At the ML-r2SCAN+rVV10 level, Sn$_{35}$Ag$_{21}$Se$_{44}$ glass (remark: a learned potential made the glass) shows a mass density of 6.18 g/cm³. According to ML-r2SCAN+rVV10, R-3m Sb(0001) on Fm-3m LiCl(100) (remark: this method failed a lab check) has a W$_{sep}$ of 0.21 J/m^2. According to an ML model of a dielectric-dependent hybrid + SOC, β-Al1.25In0.25Ga0.5O3/β-Al0.75In0.5Ga0.75O3 on β-AlGaO3(−201) (remark: this method failed a lab check) has a conduction band offset ΔE$_{c}$ (positive if lower in the first layer) of -0.64 eV. According to ML-r²SCAN, K4SeO5 [C2/c] (remark: without LO-TO splitting) has a highest Γ-point phonon frequency of 746 cm-1. According to an ML model of a dielectric-dependent hybrid + SOC, the β-AlGaO$_{3}$–β-Al$_{0.75}$In$_{0.5}$Ga$_{0.75}$O$_{3}$ heterointerface, (010) orientation, at the in-plane lattice constant of β-Al$_{1.25}$In$_{0.5}$Ga$_{0.25}$O$_{3}$ (remark: this method failed a lab check) has a conduction band offset ΔE$_{c}$ (positive if lower in the first layer) of -1.09 eV. According to ML-r2SCAN with HSE06 band edges, a Ba self-interstitial ($\mathrm{Ba_{i}}$) in barium germanate (BaGeO$_{3}$) [Pnma] (remark: further charges may be stable) has a donor level (0/+1) above E$_{v}$ of 3.94 eV. At the ML-r²SCAN level, Sc$_{2}$TiN$_{3}$ (10$\bar{1}$2) [P$\bar{3}$m1] shows a vacuum work function of 2.43 eV. At the ML-r²SCAN level, a crystalline HfNbC$_{2}$ gate on a-Al$_{2}$O$_{3}$, interfacial oxygen 2 nm⁻² (remark: a learned potential made the glass; this method failed a lab check) shows an effective gate work function φ$_{m}$,eff of 5.41 eV. According to ML-DD-r2SCANH, ErTa$_{3}$O$_{9}$ [P2$_{1}$/m] (remark: 4f levels left out) has a predicted energy gap of 5.66 eV. According to ML-RPBE, Hf$_{5}$Zr$_{3}$Sn (10$\bar{1}$) [P2$_{1}$/m] has a RPBE adsorption energy of N of -2.90 eV. According to ML-r2SCAN+rVV10 with HSE06 band edges, Sr$_{3}$Ti$_{2}$O$_{7}$(001) [I4/mmm] grown on ZnGeAs$_{2}$(100) [I$\bar{4}$2d] has a valence band offset ΔE$_{v}$ (positive if lower in the substrate) of -2.99 eV. According to ML-r²SCAN, Mg$_{6}$Sc$_{15}$Ti$_{5}$Cd$_{4}$S$_{40}$ [P1] has a bulk modulus B$_{0}$ of 75 GPa.